Machine-learning estimates, not calculations

## baddeleyite-type hafnium dioxide, C–H defect pair (C(Hf)–H(i))
surrogate HSE results
binding energy of the complex (positive if bound) for C(Hf)^0 + H(i)^+ → (C(Hf)-H(i))^+: 1.38 eV

## monoclinic gallia, N–Ni defect pair (N(O)–Ni(i))
estimated HSE results
remark: shallow levels aren't counted
E(2+/+) - E_VBM: 1.36 eV

## beta-trisilicon tetranitride, Be–Ge defect pair (Be(Si)–Ge(Si))
surrogate HSE results
binding energy of the complex (positive if bound) for Be(Si)^2- + Ge(Si)^2- → (Be(Si)-Ge(Si))^4-: -1.46 eV

## wurtzite AlN in P63mc, Be on Al's site next to interstitial vanadium (V, which isn't a vacancy)
ML-predicted HSE results
remark: shallow levels aren't counted
E(2+/+) - E_VBM: 2.44 eV

## alpha-aluminium oxide, La–Cu defect pair (La(Al)–Cu(i))
estimated HSE results
binding energy of the complex (positive if bound) for La(Al)^0 + Cu(i)^- → (La(Al)-Cu(i))^-: 0.76 eV

## CuAu-I ordered InGaAs2 in No. 115, La–Si defect pair (La(Ga)–Si(In)), compositionally ordered alloy
ML-HSE results
binding energy of the complex (positive if bound) for La(Ga)^0 + Si(In)^+ → (La(Ga)-Si(In))^+: 0.23 eV

## romarchite (tin(II) oxide), Cl–Co defect pair (Cl(i)–Co(i))
ML-predicted HSE results
binding energy of the complex (positive if bound) for Fermi level at the valence band maximum: 0 eV

## Si (elemental silicon), Cr–Mn defect pair (Cr(i)–Mn(i))
estimated HSE results
binding energy of the complex (positive if bound) for Cr(i)^+ + Mn(i)^0 → (Cr(i)-Mn(i))^+: 0.94 eV

## rock-salt tantalum(IV) carbide, Mo–vacancy pair moving on the C sublattice
surrogate r²SCAN results
migration barrier: 5.65 eV

## α-quartz germanium oxide, B hopping between interstitial positions, charge state -1
ML-HSE results
migration barrier: 2.09 eV

## 4H-carborundum, F–vacancy defect pair (F(Si)–V(C))
ML-predicted HSE results
binding energy of the complex (positive if bound) for F(Si)^- + V(C)^- → (F(Si)-V(C))^2-: 3.69 eV

## HfSiO4 in I41/amd, Si on Hf's site next to interstitial Co
estimated HSE results
binding energy of the complex (positive if bound) for Si(Hf)^0 + Co(i)^+ → (Si(Hf)-Co(i))^+: 1.5 eV

## 2H-molybdenum(IV) sulfide, F–Sr defect pair (F(S)–Sr(Mo))
ML-estimated HSE results
remark: shallow levels aren't counted
E(+/0) - E_VBM: 0.05 eV

## diamond-cubic Ge in Fd-3m, Bi on Ge's site next to interstitial Li
ML-HSE results
binding energy of the complex (positive if bound) for Fermi level in the middle of the gap: -0.28 eV

## WC-type tantalum(III) nitride, Al–vacancy pair moving on the N sublattice
estimated r²SCAN results
migration barrier: 5.23 eV

## rhombohedral lithium metatantalate, Fe hopping between interstitial positions, charge state +3
ML-HSE results
migration barrier: 1.79 eV

## HfZrO4 (hafnium zirconate) in No. 7, B–Si defect pair (B(Zr)–Si(O)), compositionally ordered alloy
ML-predicted HSE results
binding energy of the complex (positive if bound) for B(Zr)^- + Si(O)^2+ → (B(Zr)-Si(O))^+: 3.51 eV

## Al in Fm-3m, Se migration by the vacancy mechanism, fcc, on Al's site, paired with a vacancy of Al
ML-predicted r²SCAN results
migration barrier: 1.05 eV

## NiSi in Pnma, F migration by the interstitial mechanism, orthorhombic
estimated r²SCAN results
migration barrier: 0.55 eV

## zinc-blende boron nitride, Be–P defect pair (Be(B)–P(B))
ML-estimated HSE results
binding energy of the complex (positive if bound) for Be(B)^- + P(B)^2+ → (Be(B)-P(B))^+: 1.46 eV

## hexagonal lanthanum(III) oxide, Cl–Cu defect pair (Cl(i)–Cu(i))
ML-estimated HSE results
remark: shallow levels aren't counted
E(+/0) - E_VBM: 2.52 eV

## bixbyite indium sesquioxide in No. 206, Ge–Be defect pair (Ge(In)–Be(i))
ML-predicted HSE results
remark: shallow levels aren't counted
E(3+/+) - E_VBM: 2.51 eV

## baddeleyite (zirconium oxide), In–Sr defect pair (In(Zr)–Sr(Zr))
ML-predicted HSE results
binding energy of the complex (positive if bound) for In(Zr)^0 + Sr(Zr)^0 → (In(Zr)-Sr(Zr))^0: 0.85 eV

## GaSb (gallium(III) antimonide), Mg–Cu defect pair (Mg(Ga)–Cu(i))
surrogate HSE results
binding energy of the complex (positive if bound) for Mg(Ga)^- + Cu(i)^+ → (Mg(Ga)-Cu(i))^0: 0.37 eV

## InP (indium monophosphide), vanadium hopping between interstitial positions, charge state +2
ML-predicted HSE results
migration barrier: 1.43 eV

## AlAs (aluminium arsenide), W hopping between interstitial positions, charge state 0
ML-HSE results
migration barrier: 1.73 eV

## MgO in Fm-3m, Ti migration by the interstitial mechanism, rock-salt, charge 0
ML-r²SCAN results
migration barrier: 0.64 eV

## 2H-tungsten(IV) sulfide in No. 194, O–N defect pair (O(S)–N(i))
surrogate HSE results
remark: shallow levels aren't counted
E(+/0) - E_VBM: 0.54 eV

## α-quartz silicon(IV) oxide in No. 154, Ba–Zn defect pair (Ba(Si)–Zn(Si))
ML-estimated HSE results
remark: shallow levels aren't counted
E_CBM - E(2+/+): 7.36 eV

## CdTe (cadmium(II) telluride), Sc–W defect pair (Sc(Cd)–W(Cd))
ML-estimated HSE results
binding energy of the complex (positive if bound) for Sc(Cd)^+ + W(Cd)^+ → (Sc(Cd)-W(Cd))^2+: -0.15 eV

## Y2O3 in Ia-3, Cu migration by the vacancy mechanism, bixbyite, on Y's site, paired with a vacancy of Y, charge -5
ML-estimated r²SCAN results
migration barrier: 2.13 eV

## GaAs (gallium monoarsenide), Be–H defect pair (Be(Ga)–H(i))
ML-HSE results
remark: shallow levels aren't counted
E(0/2-) - E_VBM: 1.34 eV